{"compound": "NiIrAs₄", "space_group": "Aea2", "method": "ML-DFT (r2SCAN)", "E_form [eV/atom]": -0.4}
{"compound": "Ge₀.₄₆S₀.₃₆Sc₀.₁₈ glass", "method": "ML-r²SCAN with HSE06's shift", "remark": "a learned potential made the glass; this method failed a lab check", "estimated Tauc gap energy E_T [eV]": 1.2}